Calculated results with some random noise added

According to approximate HSE06, a silver–vacancy defect pair (Ag_Zn–v_Zn) in ZnO has a binding energy of the complex ((Ag_Zn–v_Zn)³⁻ formed from Ag_Zn¹⁻ + v_Zn²⁻, energy released on pairing) of -0.86 eV.
According to approximate HSE06, a silicon–carbon defect pair (Si_C–C_i) in 4H-SiC (remark: Si_C–C_i(+2) has rearranged away from the named sites) has a binding energy of the complex (Fermi energy at mid-gap, energy released on pairing) of 2.4 eV.
At the approximate HSE06 level, a niobium–yttrium defect pair (Nb_Zr–Y_Zr) in monoclinic ZrO2 (P2_1/c, monoclinic) shows a binding energy of the complex (neutral pair from neutral constituents, energy released on pairing) of 3.59 eV.
At the approximate r2SCAN level, Ru migration by the interstitial mechanism in BeO (P63mc) (wurtzite, charge +2) shows a 3D migration barrier of 3.2 eV.
At the approximate HSE06 level, a silicon–vacancy defect pair (Si_Ge–v_Ge) in α-quartz GeO2 (remark: the host may rearrange around Si_Ge–v_Ge(-2); Si_Ge–v_Ge can rearrange into a lower defect; v_Ge can rearrange into a lower defect) shows a binding energy of the complex ((Si_Ge–v_Ge)²⁻ formed from Si_Ge⁰ + v_Ge²⁻, energy released on pairing) of 0.26 eV.
According to approximate HSE06, a lutetium–strontium defect pair (Lu_Hf–Sr_Hf) in monoclinic HfO2 (remark: the host may rearrange around Lu_Hf–Sr_Hf(0); the host may rearrange around Sr_Hf(+1)) has a binding energy of the complex ((Lu_Hf–Sr_Hf)⁰ formed from Lu_Hf¹⁻ + Sr_Hf¹⁺, energy released on pairing) of 1.24 eV.
According to approximate HSE06, a magnesium–vacancy defect pair (Mg_Ga–v_Ga) in GaP (remark: Mg_Ga–v_Ga can rearrange into a lower defect; v_Ga can rearrange into a lower defect) has a binding energy of the complex (Fermi energy at the conduction band edge, energy released on pairing) of -0.76 eV.
According to approximate HSE06, a silicon–hydrogen defect pair (Si_Al–H_i) in α-Al2O3 (R-3c, rhombohedral) (remark: Si_Al–H_i(-2) has rearranged away from the named sites) has a (1−/2−) thermodynamic transition level above the valence band edge of 6.55 eV.
At the approximate HSE06 level, a carbon–tungsten defect pair (C_O–W_Hf) in HfZrO4 (Pc, monoclinic) (ordered arrangement of the alloy atoms) shows a binding energy of the complex ((C_O–W_Hf)¹⁻ formed from C_O²⁻ + W_Hf¹⁺, energy released on pairing) of 2.22 eV.
At the approximate r2SCAN level, Co migration by the interstitial mechanism in ZnTe (F-43m) (zinc-blende, charge +1, unpaired electrons: 2) (remark: The search reached its limit of time before it had tried every likely hop, so a lower path is likelier than usual) shows a 3D migration barrier of 0.58 eV.
At the approximate HSE06 level, a gold–indium defect pair (Au_Si–In_Si) in Si shows a binding energy of the complex ((Au_Si–In_Si)⁰ formed from Au_Si¹⁺ + In_Si¹⁻, energy released on pairing) of 1.68 eV.
According to approximate HSE06, a nitrogen–silicon defect pair (N_O–Si_Al) in rhombohedral LaAlO3 (remark: N_O–Si_Al(+5) may not be converged) has a (5+/4+) thermodynamic transition level below the conduction band edge of 5.31 eV.